At the ML-r²SCAN level, N27 Sc18 Y8 Zn1 (01-12) [P3m1, no. 156] shows an E<sub>surf</sub> of 1.4 J/m^2.
According to ML-r²SCAN, B3 Li2 Na1 O6 (110) [I-42d, no. 122] has an E<sub>surf</sub> of 0.7 J/m^2.